Na3Tl2InI6 (space group #12)
functional: ML-r2SCAN+rVV10
hole effective mass mh*: 0.9 m_e

MoN on AlGaSb2(001)
functional: ML-r2SCAN
areal energy density of the interface: -2.9 J m⁻²

MgAl3 (space group Cmcm)
functional: ML-r2SCAN
heat of formation: 0.0 eV atom⁻¹

amorphous Si16.9Sn13.6Al3.4O66.1
functional: ML-r2SCAN
remark: a learned potential made the glass
DC dielectric constant: 8